Estimates for ideal, clean interfaces

{"compound": "P63/mmc Er(0001) on P4/mmm NbIr(101)", "method": "estimated r²SCAN+rVV10", "work of separation [J/m2]": 3.67}
{"compound": "R-3m GaGeTe(0001) on Cmc21 K2S3(110)", "method": "estimated r²SCAN+rVV10", "work of separation [J/m2]": 0.21}
{"compound": "cubic BeS(100) with a spinel MgIn2S4(100) overlayer", "method": "estimated r²SCAN+rVV10", "work of separation [J/m2]": 0.87}
{"compound": "hcp Er(10-11) with a rhombohedral Y2C(0001) overlayer", "method": "estimated r²SCAN+rVV10", "work of separation [J/m2]": 2.02}